Learned estimates of DFT results for materials that may not exist:

[ML-r²SCAN] Nb8Cu (space group Fmmm): reflectance (633 nm) = 67 %